Estimated by a model fitted to DFT

C2/m Ni3Sn4(001) on Cmcm ScGe(001) by ML-estimated r²SCAN+rVV10 → work of separation 1.91 J/m²
monoclinic HfS3(001) with a cubic NbO(110) overlayer by ML-estimated r²SCAN+rVV10 (remark: this method failed a lab check: work of separation) → work of separation 1.56 J/m²